According to ML-r2SCAN meta-GGA, tetragonal GaCo4Mn3 (space group I4/mmm, tetragonal) has a predicted bandgap energy of 0.00 eV.

According to ML-r2SCAN meta-GGA, a ZrPt3/AlN(0001) stack has an interfacial energy of 1.95 J/m².

According to ML-r2SCAN meta-GGA, tetragonal Zn2TeS (space group P-4m2, tetragonal) has a static dielectric constant of 10.0.

At the ML-r2SCAN and r2SCAN+rVV10 level, monoclinic C14H12O4S (space group Cc, monoclinic) shows a static dielectric constant of 3.82.